crystal, symmetry, method, cohesive energy [eV/atom]
monoclinic ErBi4Mo6Se9, "P2/c, #13", ML-r²SCAN+rVV10, 4.37